Predictions of a model fitted to DFT for known or invented materials:

We ran ML-r2SCAN meta-GGA on orthorhombic Cl1 Gd1 O3 Se1 in Pnma, No. 62 and found that its me* is 11.3 m0. We ran ML-r2SCAN meta-GGA on rhombohedral Ce1 Na2 O6 Te1 in R-3, No. 148 and found that its me* is 27.0 m0. When orthorhombic Cl5 K1 Rb4 in Immm, No. 71 is calculated with ML-r²SCAN+rVV10, the me* is 0.44 m0. We ran ML-r2SCAN meta-GGA on orthorhombic Li3 S4 Ta1 in Pmn2_1, No. 31 and found that its me* is 3.0 m0.